| crystal | theory | remark | contact angle θ [°] |
|---|---|---|---|
| Al(111)–TiSi-terminated Ti5Si3(10−11) (Mn5Si3 type) interface | ML-r2SCAN+rVV10 | this method failed a lab check | 0 |
| Cu(001) on CaZrO3(001) (orthorhombic perovskite structure) | ML-r2SCAN+rVV10 | this method failed a lab check | 114 |
| Pt(001)–LiGaO2(010) (β-NaFeO2 type) interface | ML-r2SCAN+rVV10 | this method failed a lab check | 111 |
| CuZn(110)–NiSi(011) (MnP type) interface | ML-r2SCAN+rVV10 | this method failed a lab check | 46 |
| Bi(0001)–ZnTiO3(10−14) (ilmenite type) interface | ML-r2SCAN+rVV10 | this method failed a lab check | 80 |
| Sr(001)–Sn-terminated CaSnO3(010) (orthorhombic perovskite type) interface | ML-r2SCAN+rVV10 | this method failed a lab check | 0 |
| W(110)–V-terminated V3Si(001) (A15 type) interface | ML-r2SCAN+rVV10 | this method failed a lab check | 71 |
| Zr(0001) on LaB6(111) (calcium hexaboride structure) | ML-r2SCAN+rVV10 | this method failed a lab check | 50 |
| Mo(110)–In2O3(110) (bixbyite structure) interface | ML-r2SCAN+rVV10 | this method failed a lab check | 103 |
| Ir(001)–NiSi2(111) (fluorite type) interface | ML-r2SCAN+rVV10 | this method failed a lab check | 68 |
| Pb(111)–Zr-terminated CaZrO3(010) (orthorhombic perovskite type) interface | ML-r2SCAN+rVV10 | this method failed a lab check | 76 |
| Cd(0001) on Sr2TiO4(001) (K2NiF4 structure) | ML-r2SCAN+rVV10 | this method failed a lab check | 58 |
| Pt(001) on BaO(110) (rock salt structure) | ML-r2SCAN+rVV10 | this method failed a lab check | 106 |
| Cu3Au(111)–LaOBr(001) (matlockite type) interface | ML-r2SCAN+rVV10 | this method failed a lab check | 141 |
| Cd(0001) on Mo2C(110) (ζ-Fe2N structure) | ML-r2SCAN+rVV10 | this method failed a lab check | 0 |
| Y(0001)–Si2N2O(010) (sinoite type) interface | ML-r2SCAN+rVV10 | this method failed a lab check | 6 |
| Cu3Au(111)–BeO(10−10) (wurtzite type) interface | ML-r2SCAN+rVV10 | this method failed a lab check | 127 |
| Pd(001)–Zr-terminated ZrB2(0001) (aluminium diboride type) interface | ML-r2SCAN+rVV10 | this method failed a lab check | 0 |
| Al(001)–Mo2N(100) (anti-anatase type) interface | ML-r2SCAN+rVV10 | this method failed a lab check | 0 |
| Ni(001) on Ru-ended RuSi(111) (caesium chloride structure) | ML-r2SCAN+rVV10 | this method failed a lab check | 67 |
| CuZn(110)–C-terminated W2C(110) (ζ-Fe2N type) interface | ML-r2SCAN+rVV10 | this method failed a lab check | 57 |
| Cr(110)–TiAl-terminated Ti3AlC(111) (antiperovskite type) interface | ML-r2SCAN+rVV10 | this method failed a lab check | 63 |
| CoAl(110) on HfN(001) (rock salt structure) | ML-r2SCAN+rVV10 | this method failed a lab check | 83 |
| Pt(111) on TaN-ended TaN(0001) (ε-TaN structure) | ML-r2SCAN+rVV10 | this method failed a lab check | 74 |